Surrogate-model predictions

{"formula": "ZnS", "sg": "F-43m", "case": "Br(i) in the +1 charge state, zinc-blende", "xc": "surrogate r2SCAN", "migration barrier [eV]": 0.64}
{"formula": "HfO2", "case": "Br_i in charge state +3, monoclinic", "xc": "estimated HSE06", "migration barrier [eV]": 2.5}
{"formula": "bixbyite Y2O3", "case": "-1 state of B on interstitial sites", "xc": "ML-estimated r2SCAN", "rate-limiting migration barrier [eV]": 1.54}
{"formula": "orthorhombic YF3", "case": "Cu on interstitial sites carrying total charge +1", "xc": "estimated r2SCAN", "long-range migration barrier [eV]": 1.08}
{"formula": "TaC", "sg": "Fm-3m", "case": "Bi_Ta + V_Ta complex, rock-salt", "xc": "ML-predicted r2SCAN", "rate-limiting migration barrier [eV]": 5.26}
{"formula": "4H-SiC", "case": "Mn_Si bound to a nearest-neighbour Si vacancy in charge state +2", "xc": "ML-HSE06", "migration barrier [eV]": 5.71}
{"formula": "CoSi2", "sg": "Fm-3m", "case": "S_Si-V_Si pair, fluorite-type", "xc": "ML-estimated r2SCAN", "migration energy [eV]": 1.99}
{"formula": "In2O3", "case": "+4 state of interstitial Se, bixbyite", "xc": "ML-estimated r2SCAN", "migration enthalpy [eV]": 1.63}
{"formula": "Cu2O", "sg": "Pn-3m", "case": "Ru migration by the interstitial mechanism, cuprite, charge +1", "xc": "ML-estimated r2SCAN", "migration enthalpy [eV]": 0.88}
{"formula": "SnO2", "sg": "P42/mnm", "case": "N migration by the interstitial mechanism, rutile, charge -3", "xc": "surrogate r2SCAN", "migration energy [eV]": 1.44}
{"formula": "MgO", "case": "interstitial As atoms carrying total charge +5, rock-salt", "xc": "ML-predicted HSE06", "rate-limiting migration barrier [eV]": 3.15}
{"formula": "Si3N4", "sg": "P63/m", "case": "Bi_i [+1], β-phase", "xc": "ML-predicted r2SCAN", "migration barrier [eV]": 0.18}
{"formula": "zircon, ZrSiO4", "case": "C substituting O and migrating via a O vacancy, q = 0", "xc": "estimated r2SCAN", "migration barrier [eV]": 2.22}
{"formula": "InP", "case": "substitutional S on the P sublattice diffusing with a P vacancy in the -2 charge state, zinc-blende", "xc": "estimated r2SCAN", "activation energy for migration [eV]": 2.38}
{"formula": "In0.5Ga0.5As, with In and Ga in alternate (001) planes (the real alloy is mostly random)", "case": "+2 state of Co_i", "xc": "ML-r2SCAN", "activation energy for migration [eV]": 0.44}
{"formula": "SnO", "sg": "P4/nmm", "case": "Br atom at an interstitial site [+1], tetragonal", "xc": "ML-r2SCAN", "hopping barrier for long-range diffusion [eV]": 0.74}
{"formula": "AlAs", "sg": "F-43m", "case": "zinc migration by the interstitial mechanism, zinc-blende, charge 0", "xc": "ML-r2SCAN", "long-range migration barrier [eV]": 0.85}
{"formula": "ZrO2", "sg": "P21/c", "case": "O-site Te with an adjacent O vacancy in the +2 charge state, monoclinic", "xc": "ML-estimated r2SCAN", "activation energy for migration [eV]": 2.69}
{"formula": "silicon", "case": "diffusing Br interstitials with charge -1", "xc": "ML-estimated HSE06", "migration barrier [eV]": 1.2}
{"formula": "WSe2", "case": "Sn_int in charge state +2, bulk 2H", "xc": "estimated HSE06", "migration barrier [eV]": 1.53}
{"formula": "ZnSe", "sg": "F-43m", "case": "S migration by the interstitial mechanism, zinc-blende, charge 0", "xc": "estimated r2SCAN", "hopping barrier for long-range diffusion [eV]": 0.65}
{"formula": "BN", "sg": "F-43m", "case": "Re in interstitial configuration, q = 0, zinc-blende", "xc": "surrogate r2SCAN", "activation energy for migration [eV]": 1.96}
{"formula": "AlN", "sg": "P63mc", "case": "+3 state of interstitial Br atoms, wurtzite", "xc": "surrogate HSE06", "long-range migration barrier [eV]": 2.04}
{"formula": "ZnTe", "case": "interstitial Fe atom carrying total charge 0, zinc-blende", "xc": "ML-estimated HSE06", "activation energy for migration [eV]": 0.53}
{"formula": "BAs", "case": "Ge on B moving with a neighbouring V_B carrying total charge 0, zinc-blende", "xc": "ML-predicted r2SCAN", "migration barrier [eV]": 4.06}
{"formula": "La2O3", "case": "-1 state of vacancy-assisted Ta on La sites (with V_La), hexagonal", "xc": "estimated HSE06", "hopping barrier for long-range diffusion [eV]": 2.02}
{"formula": "tetragonal SrTiO3", "case": "diffusing W interstitials carrying total charge +2", "xc": "estimated HSE06", "activation energy for migration [eV]": 2.44}
{"formula": "C", "sg": "Fd-3m", "case": "mobile interstitial S in the +1 charge state, diamond-cubic", "xc": "ML-estimated r2SCAN", "long-range migration barrier [eV]": 2.29}
{"formula": "CaF2", "sg": "Fm-3m", "case": "In migration by the interstitial mechanism, fluorite-type, charge +1", "xc": "ML-estimated r2SCAN", "long-range migration barrier [eV]": 1.11}
{"formula": "β-Ga2O3", "case": "Re_int(+2)", "xc": "ML-predicted HSE06", "energy barrier for diffusion (excluding formation) [eV]": 1.2}
{"formula": "Sc2O3", "case": "interstitial Sn atom in the +2 charge state, bixbyite", "xc": "estimated r2SCAN", "kinetic barrier to long-range diffusion [eV]": 1.6}
{"formula": "Y3Al5O12", "case": "Nb on interstitial sites in the +2 charge state, garnet", "xc": "ML-estimated r2SCAN", "migration barrier [eV]": 1.41}